ML-DFT-r2SCAN predicts that Si$_{0.52}$Y$_{0.28}$Mg$_{0.2}$O$_{1.66}$ glass (remark: a learned potential made the glass) has a predicted band gap E$_g$ including band-tail states of 4.59 eV.
ML-DFT-r2SCAN predicts that Al$_{0.59}$Sr$_{0.3}$Si$_{0.11}$O$_{1.405}$ glass (remark: a learned potential made the glass) has a predicted band gap E$_g$ including band-tail states of 4.01 eV.
ML-DFT-HSE06 gives amorphous Sb53Al47 oxynitride with 37% N (remark: a learned potential made the glass) a predicted band gap E$_g$ including band-tail states of 2.85 eV.
ML-r2SCAN+D3 gives Ga$_{19}$Ge$_{26}$Te$_{55}$ glass (remark: a learned potential made the glass) a predicted electronic gap not counting tail states of 1.11 eV.